Compound	Theory	Remark	Valence-band offset (first layer minus the second layer) [eV]
In0.875Ga0.125As/In0.25Al0.75As0.25Sb0.75 interface, coherently strained to (001)-oriented In0.125Al0.875Sb	ML-HSE06 + spin-orbit coupling	this method failed a lab check	-0.07
InAs0.5P0.3125Sb0.1875/AlAs0.75Sb0.25 interface, coherently strained to (001)-oriented GaSb	ML-HSE06 + spin-orbit coupling	this method failed a lab check	0.11
AlAs0.625Sb0.375/Al0.3125Ga0.6875As interface, coherently strained to (001)-oriented Ge	ML-HSE06 + spin-orbit coupling	this method failed a lab check	0.28
In0.6875Ga0.3125As/Al0.3125Ga0.6875As0.9375Sb0.0625 on GaAs(001)	ML-HSE06 + spin-orbit coupling	this method failed a lab check	0.29
HgTe/MgSe0.3125Te0.6875 interface, coherently strained to (110)-oriented GaSb	ML-HSE06 + spin-orbit coupling	this method failed a lab check	1.38
GaP/Si0.15625Ge0.84375 interface, coherently strained to (001)-oriented GaP	ML-HSE06 + spin-orbit coupling	this method failed a lab check	-1.13
GaAs0.3125Sb0.6875/AlP interface, coherently strained to (110)-oriented GaAs	ML-HSE06 + spin-orbit coupling	this method failed a lab check	1.82
In0.375Ga0.625As/In0.1875Al0.0625Ga0.75Sb on GaSb(110)	ML-HSE06 + spin-orbit coupling	this method failed a lab check	-0.47
Si0.40625Ge0.59375/Si0.5Ge0.5 interface, coherently strained to (001)-oriented Si0.25Ge0.75	ML-HSE06 + spin-orbit coupling	this method failed a lab check	0.06
In0.125Ga0.875As/In0.125Al0.875As0.6875P0.3125 interface, coherently strained to (110)-oriented Ge	ML-HSE06 + spin-orbit coupling	this method failed a lab check	0.68
In0.3125Al0.125Ga0.5625N/AlN interface, coherently strained to (10−10)-oriented GaN	ML-HSE06 + spin-orbit coupling	this method failed a lab check	0.82
In0.75Al0.25As0.625P0.375/InP interface, coherently strained to (001)-oriented GaAs	ML-HSE06 + spin-orbit coupling	this method failed a lab check	0.23
In0.375Ga0.625As0.875Sb0.125/InP interface, coherently strained to (001)-oriented GaAs	ML-HSE06 + spin-orbit coupling	this method failed a lab check	0.66
Al0.4375Ga0.5625As/Si0.03125Ge0.96875 on GaAs(001)	ML-HSE06 + spin-orbit coupling	this method failed a lab check	-0.84
Al0.875Ga0.125As0.125Sb0.875/Al0.5625Ga0.4375As interface, coherently strained to (110)-oriented InP0.9375Sb0.0625	ML-HSE06 + spin-orbit coupling	this method failed a lab check	0.55
Si0.09375Ge0.90625/Al0.5625Ga0.4375As0.75P0.25 interface, coherently strained to (001)-oriented GaAs	ML-HSE06 + spin-orbit coupling	this method failed a lab check	0.97